# Output of a DFT surrogate for real and hypothetical materials (not first-principles results)

## Ni(111)/1L-InSe junction
ML-r2SCAN+rVV10 with HSE06 band edges results
remark: this method failed a lab check
φ_Bn: 0.4 eV

## Ta(110)/1L-PtS2 junction
ML-r2SCAN+rVV10 with HSE06 band edges results
remark: this method failed a lab check
φ_Bn: 1.9 eV

## monolayer BiOBr on Rh(110)
ML-r2SCAN+rVV10 with HSE06 band edges results
remark: this method failed a lab check
φ_Bn: -0.4 eV

## W(111)/1L-MoSe2 junction
ML-r2SCAN+rVV10 with HSE06 band edges results
remark: this method failed a lab check
φ_Bn: 0.7 eV

## PdTe2/1L-PdS2 junction
ML-r2SCAN+rVV10 with HSE06 band edges results
remark: this method failed a lab check
φ_Bn: 0.7 eV

## graphite/1L-α-In2Se3 (octahedral In down) junction
ML-r2SCAN+rVV10 with HSE06 band edges results
remark: this method failed a lab check
φ_Bn: -0.2 eV

## monolayer h-BN on Ti3C2Cl2
ML-r2SCAN+rVV10 with HSE06 band edges results
remark: this method failed a lab check
φ_Bn: 3.6 eV

## Cu3Au(111)/1L-h-BN junction
ML-r2SCAN+rVV10 with HSE06 band edges results
remark: this method failed a lab check
φ_Bn: 3.3 eV